ML-HSE06+SOC gives Si0.4375Ge0.53125Sn0.03125/Ge0.3125Si0.6875, coherently strained to (001)-oriented GaAs (remark: this method failed a lab check) an electron barrier from the first layer into the second of -0.27 eV.
ML-r²SCAN gives a film of CdMo on amorphous ZrO2 (remark: a learned potential made the glass) a unrelaxed work of separation of 0.79 J/m².
ML-r2SCAN+rVV10 gives a Cu3Au(111) contact to ML SnO a unrelaxed work of separation of 1.19 J/m².
ML-HSE06+SOC predicts that GaP0.5625As0.4375/Ga0.1875Al0.8125P, coherently strained to (001)-oriented GaAs (remark: this method failed a lab check) has an electron barrier from the first layer into the second of -0.49 eV.
ML-r²SCAN predicts that a film of Ti3Be on amorphous Al2O3, with 4.5 interfacial O atoms per nm² (remark: a learned potential made the glass) has a unrelaxed work of separation of 2.90 J/m².
ML-r²SCAN predicts that Ru6Pd15Ga9Y10 in P-4m2 has a bulk modulus of 132 GPa.
ML-HSE06+SOC gives In0.5625Al0.1875Ga0.25As/Cd0.8125Zn0.1875S, coherently strained to (001)-oriented AlSb (remark: this method failed a lab check) a hole barrier from the first layer into the second of 1.09 eV.
ML-r2SCAN+rVV10 predicts that In5Sb2Te6As3P4 in Cm has a shear modulus of 18.0 GPa.
ML-r²SCAN predicts that Ir3Sc5 in P6_3/mcm has a bulk modulus of 117 GPa.
ML-r²SCAN predicts that Nb4Al7Ni36Sn in P4/mmm has a plasma frequency of 1.96 eV.
ML-r²SCAN predicts that Y2GaIn5 in I4/mmm has a formation energy of -0.48 eV/atom.
ML-r2SCAN+rVV10 with HSE06 band edges predicts that P4/nmm NaMgAs(101) on Fm-3m BaO(100) has a valence offset (film less substrate) of 1.76 eV.
ML-r2SCAN+rVV10 predicts that InAgFr2Br6 in Fm-3m has a hole mass of 0.71 m_e.
ML-r2SCAN+rVV10 predicts that amorphous Si69Ni15Zr10Y6 oxide (remark: a learned potential made the glass) has a density of 2.97 g/cm³.
ML-r2SCAN+rVV10 predicts that rubidium tetrathiomolybdate in Pnma has a hole mass of 1.62 m_e.
ML-r²SCAN predicts that AlNbO4 in I4_1/amd has a mean linear thermal expansion at 300 K of 3.8 ppm/K.